Estimates for ideal, clean interfaces

ML-r2SCAN+rVV10 run on P-3m1 NiTe2(0001) on I41/amd YPO4(110) (remark: this method failed a lab check: work of separation) finished: work of separation per unit area = 0.29 J m-2
ML-r2SCAN+rVV10 run on orthorhombic Pd2B(010)/cubic NaBr(100) junction (remark: this method failed a lab check: work of separation) finished: work of separation per unit area = 0.58 J m-2
ML-r2SCAN+rVV10 run on hexagonal Ru(10-11)/hexagonal Ti(10-10) junction finished: work of separation per unit area = 6.32 J m-2
ML-r2SCAN+rVV10 run on cubic Nb3Pt(110)/cubic YAg(100) junction finished: work of separation per unit area = 3.98 J m-2
ML-r2SCAN+rVV10 run on cubic AlAs(110)/trigonal MgO2H2(0001) junction finished: work of separation per unit area = 0.29 J m-2
ML-r2SCAN+rVV10 run on hexagonal LaGa2(10-11)/rhombohedral AlF3(10-14) junction (remark: this method failed a lab check: work of separation) finished: work of separation per unit area = 0.82 J m-2
ML-r2SCAN+rVV10 run on CuZn(110) in contact with NiSi(111) (remark: this method has passed no lab check, and failed one on pairs that react) finished: interface separation energy = 2.94 J m-2
ML-r2SCAN+rVV10 run on monoclinic CoGe(100)/tetragonal CdAs2(110) junction (remark: this method failed a lab check: work of separation) finished: work of separation per unit area = 1.48 J m-2
ML-r2SCAN+rVV10 run on Pmmn Cu3Al(100) on R-3c Ni3C(01-12) finished: work of separation per unit area = 4 J m-2
ML-r2SCAN+rVV10 run on orthorhombic NiSi(001)/cubic YH2(111) junction finished: work of separation per unit area = 2.27 J m-2
ML-r2SCAN+rVV10 run on trigonal SiTe2(01-11)/cubic V(111) junction finished: work of separation per unit area = 3.56 J m-2
ML-r2SCAN+rVV10 run on tetragonal Mo2B(001)/cubic ScS(100) junction finished: work of separation per unit area = 2.31 J m-2
ML-r2SCAN+rVV10 run on hexagonal PdTe(10-10)/rhombohedral SrCN2(11-20) junction (remark: this method failed a lab check: work of separation) finished: work of separation per unit area = 0.46 J m-2
ML-r2SCAN+rVV10 run on In(101) in contact with KBr(001) (remark: this method failed a lab check: a work of adhesion's change between two substrates) finished: interface separation energy = 0.26 J m-2
ML-r2SCAN+rVV10 run on Cc Cu2SnS3(010) on Pm-3m RbCaF3(110) finished: work of separation per unit area = 0.76 J m-2
ML-r2SCAN+rVV10 run on tetragonal NbIr(100)/orthorhombic CoGe2(110) junction finished: work of separation per unit area = 4.24 J m-2
ML-r2SCAN+rVV10 run on Fm-3m Co2MnGa(110) on Pm-3m LaMg(111) finished: work of separation per unit area = 2.59 J m-2
ML-r2SCAN+rVV10 run on P63/mmc Be(0001) on P63/mmc Co(0001) finished: work of separation per unit area = 4.54 J m-2
ML-r2SCAN+rVV10 run on tetragonal Cu2ZnGeSe4(001)/orthorhombic CuSbS2(001) junction finished: work of separation per unit area = 0.62 J m-2
ML-r2SCAN+rVV10 run on cubic Ir(110)/cubic Cu15Si4(110) junction finished: work of separation per unit area = 4.78 J m-2
ML-r2SCAN+rVV10 run on rhombohedral InF3(0001)/SiO2(101) (I-42d) junction finished: work of separation per unit area = 1.92 J m-2
ML-r2SCAN+rVV10 run on tetragonal Sn(100)/cubic ZrIr3(100) junction finished: work of separation per unit area = 3.92 J m-2
ML-r2SCAN+rVV10 run on P-421m BaS3(001) on P2/c ZnWO4(111) finished: work of separation per unit area = 0.35 J m-2
ML-r2SCAN+rVV10 run on TiAl(101) in contact with Mg-ended KMgF3(001) (remark: this method failed a lab check: a work of adhesion's change between two substrates) finished: interface separation energy = 0.72 J m-2
ML-r2SCAN+rVV10 run on P42/n Zr3Si(110) on P63/mcm Hf5Ge3(10-10) finished: work of separation per unit area = 4.07 J m-2
ML-r2SCAN+rVV10 run on hexagonal WC(10-11)/trigonal Ti2O(10-10) junction finished: work of separation per unit area = 5.12 J m-2
ML-r2SCAN+rVV10 run on hexagonal Ti5Si3(0001)/hexagonal Ti3Se4(10-10) junction finished: work of separation per unit area = 2.07 J m-2
ML-r2SCAN+rVV10 run on cubic Au(111)/orthorhombic Ga(001) junction finished: work of separation per unit area = 1.74 J m-2
ML-r2SCAN+rVV10 run on hexagonal CuS(0001)/orthorhombic Cr3C(001) junction finished: work of separation per unit area = 3.94 J m-2
ML-r2SCAN+rVV10 run on orthorhombic W2C(111)/hexagonal NbN(10-11) junction finished: work of separation per unit area = 4.39 J m-2
ML-r2SCAN+rVV10 run on orthorhombic ZrSi(001)/TiO2(101) (I4_1/amd) junction (remark: this method failed a lab check: work of separation) finished: work of separation per unit area = 2.05 J m-2
ML-r2SCAN+rVV10 run on cubic TiN(100)/cubic NaBr(110) junction (remark: this method failed a lab check: work of separation) finished: work of separation per unit area = 0.37 J m-2